Rough figures, taken from calculations and perturbed at random

monoclinic HfO2 (P2_1/c), yttrium–zirconium complex (Y_Hf–Zr_Hf) by approximate HSE06 (remark: the host may rearrange around Y_Hf(+1)) => binding energy (positive if they attract) (Y_Hf(+1) + Zr_Hf(0) → Y_Hf–Zr_Hf(+1)) -0.14 eV
alpha-quartz SiO2 (P3221), Sn on Si's site next to interstitial O by approximate HSE06 => binding energy (positive if they attract) (Sn_Si(0) + O_i(+1) → Sn_Si–O_i(+1)) 0.49 eV
beta-Ga2O3, carbon–indium complex (C_O–In_Ga) by approximate HSE06 => binding energy (positive if they attract) (between neutral defects) -0.08 eV
h-BN (P63/mmc), N on B's site next to Si on B's site by approximate HSE06 (remark: the host may rearrange around N_B–Si_B(0)) => binding energy (positive if they attract) (Fermi level at mid-gap) 0.19 eV
β-Si3N4, aluminum–germanium complex (Al_Si–Ge_Si) by approximate HSE06 (remark: Al_Si–Ge_Si(-3) has rearranged away from the named sites; some electrons of Al_Si–Ge_Si(-3) may be the host's own) => binding energy (positive if they attract) (Fermi level at the conduction band's bottom) -0.33 eV
ordered Hf0.5Zr0.5O2 (Pc), aluminum–carbon complex (Al_Zr–C_O), compositionally ordered alloy by approximate HSE06 => binding energy (positive if they attract) (Al_Zr(-1) + C_O(-2) → Al_Zr–C_O(-3)) -0.45 eV
cubic Sc2O3, vacancy–hydrogen complex (Va_O–H_i) by approximate HSE06 => binding energy (positive if they attract) (v_O(+2) + H_i(+1) → v_O–H_i(+3)) -0.5 eV
InGaZnO4 (P2/m), silicon–oxygen complex (Si_Ga–O_i), compositionally ordered alloy by approximate HSE06 => binding energy (positive if they attract) (between neutral defects) 0.46 eV
AlN, beryllium–carbon complex (Be_Al–C_N) by approximate HSE06 => binding energy (positive if they attract) (between neutral defects) 1.08 eV
Si, substitutional gold impurity next to vanadium in an interstitial position by approximate HSE06 => binding energy (positive if they attract) (Au_Si(0) + vanadium_i(+1) → Au_Si–vanadium_i(+1)) 1.44 eV
GaN, carbon–silicon complex (C_N–Si_Ga) by approximate HSE06 => binding energy (positive if they attract) (C_N(-1) + Si_Ga(+1) → C_N–Si_Ga(0)) 0.8 eV
GaAs, arsenic–beryllium complex (As_Ga–Be_Ga) by approximate HSE06 => binding energy (positive if they attract) (As_Ga(+2) + Be_Ga(-1) → As_Ga–Be_Ga(+1)) 0.31 eV
diamond-cubic Ge (Fd-3m), In on Ge's site next to interstitial O by approximate HSE06 => binding energy (positive if they attract) (between neutral defects) -0.27 eV
theta-Al2O3, hafnium–nitrogen complex (Hf_Al–N_O) by approximate HSE06 => binding energy (positive if they attract) (Hf_Al(0) + N_O(-1) → Hf_Al–N_O(-1)) 0.55 eV
ZnO, gallium–nitrogen complex (Ga_Zn–N_O) by approximate HSE06 => binding energy (positive if they attract) (Ga_Zn(+1) + N_O(-1) → Ga_Zn–N_O(0)) 0.44 eV
baddeleyite (ZrO2), germanium–hafnium complex (Ge_Zr–Hf_Zr) by approximate HSE06 => binding energy (positive if they attract) (Ge_Zr(+1) + Hf_Zr(0) → Ge_Zr–Hf_Zr(+1)) 0.11 eV